Estimates, from a fitted model

# ML-estimated static dielectric constant; ML-estimated Debye temperature Θ_D [kelvin]; ML-estimated formation enthalpy per atom [eV atom⁻¹]
BaTiGe3O9 | 12.3, 438, -2.5
BaBi2P2O9 | 27.1, 321, -2.3
NbCsSO6 | 16.3, 294, -2.2
Ag2Br0.15NCl0.85O3 | 7.7, 155, -0.29
AgTa0.6Nb0.4O3 | 407, 362, -2.2
RbCsCl2 | 6.0, 165, -2.3
NiBa2O4 | 15.7, 316, -2.2
NaErCr2O8 | 9.1, 371, -2.3
PbCuS2O8 | 11.5, 332, -1.5
Pb0.3Sr0.7TiO3 | 421, 471, -3.2
Fm-3m Ba2Yb0.95Ce0.018Lu0.05NbO6.04 | 34.9, 402, -3.5
Ti0.25Ru0.125Zr0.125Hf0.25Sn0.25O2 | 38.4, 499, -2.8
Sr6AlN5 | 15.3, 308, -0.9
P2/c Mg0.8Zn0.2WO4 | 13.1, 428, -2.5
CdZn7Se1.6S6.4 | 8.7, 303, -1.0
P-421m Pd2ZnBa2O7 | 12.8, 319, -1.7
Eu2Si2NiO7 | 9.0, 422, -3.1
Fe4CO4 | 15.9, 451, -1.3
Ba4B3InSe10 | 10.7, 180, -1.2
SmB3Bi2O9 | 18.7, 348, -2.4
P-421m Sr2MnSi1.88Ge0.12O7 | 8.8, 449, -3.1
NbBr3O | 8.5, 154, -1.5
Ir0.6432Zr0.0268Se2 | 15.4, 256, -0.42
Cs2Fe3Ge8Ni3O23 | 8.1, 384, -1.8